Surrogate-model predictions

crystal	space group	system	theory	result
zinc-blende ZnSe	-	nearest-neighbor pair of a Li atom at an interstitial site and Be on the Zn site	ML-HSE06	complex binding energy with E_F at mid-gap 0.06 eV
4H-SiC	P63mc	interstitial Na next to interstitial O	surrogate HSE06	binding energy at E_F = mid-gap 0.73 eV
β-Si3N4	P63/m	B on Si's site next to C on N's site	ML-estimated HSE06	complex binding energy for total charge +2 1.6 eV
zinc-blende ZnTe	-	In substituting for Zn next to a Cu_i interstitial	ML-HSE06	binding energy with the Fermi level at the conduction band's bottom 0.58 eV